Machine-learning estimates, not calculations

estimated HSE06 gives the (Nᵢ + K_Hf) complex in monoclinic HfO₂ (#14) a binding energy Eb ((K_Hf-Nᵢ)⁶⁻ formed from K_Hf³⁻ + Nᵢ³⁻, energy released on pairing) of -1.07 eV.